Learned estimates of DFT results for materials that may not exist.

BrCl3Cs4 (space group Pm-3m) / ML-r²SCAN+rVV10 / effective hole mass 2.41 m₀
C17H12FNO (space group P-1) / ML-r2SCAN / effective hole mass 8.9 m₀